Estimates, from a fitted model

# ML-estimated longitudinal sound speed [km/s]; ML-estimated characteristic Debye temperature [kelvin]; ML-estimated compression modulus [GPa]; ML-estimated enthalpy of formation ΔH_f [eV/atom]
Ti3CoC2 = 7.8 600 192 -0.74
Na5ClO6 = 5.1 408 42.0 -1.4
Br12Si2Zr = 2.09 119 8.7 -1.1
Mn0.1Mg1.9Si0.79Sn0.2Sb0.01 (Fm-3m) = 6.6 463 55 -0.23
Eu2BeSb2 = 3.55 218 44.2 -0.9
Ce2Co3Ag9P7 = 4.41 260 97 -0.42
SZnSeO = 3.70 235 29.8 -0.8
LuNi0.97Co0.03Sb = 4.47 316 107 -0.9